Neural-network predictions for known or invented materials (not calculations)

Calculations on Ba2Na2Ca2HfH14 (Amm2) with ML-r2SCAN yield a predicted VBM–CBM gap of 2.7 eV.